Estimated by a model fitted to DFT

Formula & Theory & Remark & Result \\
\hline
I4/mmm TiAl$_3$ (001)/P4/nmm CuMnAs (001) junction & ML-r2SCAN+rVV10 & - & work of interfacial separation 4.3 J m⁻² \\
Fm$\bar{3}$m GeTe (111)/R$\bar{3}$ NiTiO$_3$ (0001) junction & ML-r2SCAN+rVV10 & - & work of interfacial separation 1.1 J m⁻² \\
Pnnm NiSb$_2$ (010)/Fm$\bar{3}$m LaN (100) junction & ML-r2SCAN+rVV10 & this method failed a lab check: work of separation & work of interfacial separation 1.1 J m⁻² \\
Pm$\bar{3}$m LaPb$_3$ (100)/P2$_1$/c LaVO$_4$ (001) junction & ML-r2SCAN+rVV10 & this method failed a lab check: work of separation & work of interfacial separation 1.2 J m⁻² \\
Fm-3m ZrN(100) on I4/mmm Sr4P2O(001) & ML-r2SCAN+rVV10 & this method failed a lab check: work of separation & work of interfacial separation 0.9 J m⁻² \\
Bi(0001) on B-ended Mo2B(001) (CuAl2 structure) & ML-r2SCAN+rVV10 & this method has passed no lab check, and failed one on pairs that react & work of separation (WoS) 1.1 J m⁻² \\
Pm-3m ZrRu(100) on Cmcm ZrSi2(010) & ML-r2SCAN+rVV10 & - & work of interfacial separation 5.2 J m⁻² \\
Hf (0001) on top of K-ended cubic perovskite-structured KMgF$_3$ (001) & ML-r2SCAN+rVV10 & this method failed a lab check: a work of adhesion's change between two substrates & work of separation (WoS) 0.6 J m⁻² \\
I4/mmm HfH$_2$ (101)/I$\bar{4}$2m Ag$_2$BaGeS$_4$ (100) junction & ML-r2SCAN+rVV10 & this method failed a lab check: work of separation & work of interfacial separation 0.9 J m⁻² \\
I4/mcm Zr$_2$Ni (110)/I4/mcm Hf$_2$Ge (112) junction & ML-r2SCAN+rVV10 & - & work of interfacial separation 4.2 J m⁻² \\
Pnma LaYO$_3$ (001)/Fm$\bar{3}$m PbSe (110) junction & ML-r2SCAN+rVV10 & - & work of interfacial separation 1.1 J m⁻² \\
P63/mmc Ho(10-10) on Pm-3m NdCd(110) & ML-r2SCAN+rVV10 & - & work of interfacial separation 2.2 J m⁻² \\